Rough figures, taken from calculations and perturbed at random.

With the approximate DFT (r2SCAN) functional, the highest transition state energy for dopant hopping for migration of the In_Au–Vac_Au pair in gold (Au) works out to 0.7 eV.
The approximate DFT (r2SCAN) number for the highest transition state energy for dopant hopping of migration of the Mg_Ru–Vac_Ru pair in ruthenium (Ru) is 0.9 eV.
Evaluating the highest transition state energy for dopant hopping for migration of the Cd_Zn–Vac_Zn pair in zinc telluride (ZnTe) (q = -2) with approximate DFT (r2SCAN) gives 0.74 eV.
In the approximate hybrid DFT (HSE06) description of Zr migration by the vacancy mechanism in HfO2 (Pca21, polar orthorhombic, on Hf's site, paired with a vacancy of Hf, charge -4) (remark: The r2SCAN search in 96 sites also met a path whose top is at only about 2.3 eV), the highest transition state energy for dopant hopping is 3.00 eV.
Density functional theory with approximate DFT (r2SCAN) puts the highest transition state energy for dopant hopping for migration of the Au_Ag–Vac_Ag pair in silver (Ag) at 0.92 eV.
With exchange and correlation described by approximate hybrid DFT (HSE06), the highest transition state energy for dopant hopping for migration of the Ge_Si–Vac_Si pair in 3C-silicon carbide (q = 0, unpaired electrons: 2) is about 5.45 eV.
The approximate DFT (r2SCAN) highest transition state energy for dopant hopping for vacancy-mediated vanadium diffusion on the molybdenum sublattice in molybdenum (Mo) is 1.61 eV.
Here the highest transition state energy for dopant hopping for Ti migration by the vacancy mechanism in GeO2 (P42/mnm, rutile, on Ge's site, paired with a vacancy of Ge, charge -4) is given by approximate hybrid DFT (HSE06) as 3.72 eV.
The approximate DFT (r2SCAN) result for the highest transition state energy for dopant hopping of migration of the Ti_Hf–Vac_Hf pair in monoclinic hafnia (q = -4) is about 3.19 eV.
We report the approximate hybrid DFT (HSE06) highest transition state energy for dopant hopping for migration of the Ge_Ga–Vac_Ga pair in β-gallium(III) oxide (q = -2) as 3.05 eV.
For migration of the Be_Zn–Vac_Zn pair in zinc selenide (ZnSe) (q = -2), approximate DFT (r2SCAN) gives the highest transition state energy for dopant hopping as about 1.68 eV.
In this work, the highest transition state energy for dopant hopping for migration of the Zr_W–Vac_W pair in tungsten (W) at the approximate DFT (r2SCAN) level is 1.1 eV.
Question: For migration of the Cr_Ti–Vac_Ti pair in rocksalt titanium carbide (remark: The search reached its limit of time before it had tried every likely hop, so a lower path is likelier than usual; The C atoms round a vacancy of Ti can bond to each other in many ways, of which a search meets only some), what is the highest transition state energy for dopant hopping in approximate DFT (r2SCAN)? Answer: 6.9 eV.
Checked the approximate hybrid DFT (HSE06) highest transition state energy for dopant hopping for In migration by the vacancy mechanism in BN (F-43m, zinc-blende, on B's site, paired with a vacancy of B, charge -3) and got 0.4 eV.
